ML-r2SCAN+rVV10 predicts that As8Ge7NbTe20 (C2) has an energy of formation of -0.01 eV/atom.
ML-r2SCAN with HSE06's shift predicts that amorphous Al77Nb15Zr8 oxide (remark: a learned potential made the glass; this method failed a lab check) has a predicted Tauc gap of 4.49 eV.
ML-DFT (r2SCAN) predicts that Ca2Mg2Sn3ZrO12 (P41) has a bulk modulus of 152 GPa.
ML-DFT (r2SCAN) gives the (11-20) surface of Nb4AuC2S (P-6m2) a work function of 3.62 eV.
ML-DFT (PBEsol) gives a (100)-oriented surface of Cu3Te6Pd16Au (P4/mmm) a work function of 4.76 eV.
ML-r2SCAN+rVV10 predicts that EuMg3(BI4)8 (P-1) has a shear modulus of 5.6 GPa.
ML-RPBE predicts that a (001)-oriented surface of Ac3Mg2Cu3In (Amm2) has an adsorption energy of H by RPBE of -0.48 eV.
ML-r2SCAN+U and HSE06 gives Na4TiV8O18 (P21) an electronic permittivity of 4.67.
ML-DFT (r2SCAN) gives a-SrSiOxNy (Sr:Si = 52:48, O:N = 70:30) (remark: a learned potential made the glass) a formation energy of -2.56 eV/atom.
ML-r2SCAN+rVV10 gives SnS(100) with a LuMg(100) overlayer (remark: this method failed a lab check) a work of separation of 2.79 J/m².
ML-r2SCAN+D3 gives a-Ge0.28As0.07Se0.65 (remark: a learned potential made the glass) a formation energy of -0.15 eV/atom.
ML-vdW-DF3-opt2 gives SnTaS4 (P3m1) a predicted band gap of 0.00 eV.